Estimates, from a fitted model

As discussed, the ML-estimated room-temperature resistivity of CeSi6 (Pm-3m, No. 221) is 20 μΩ cm.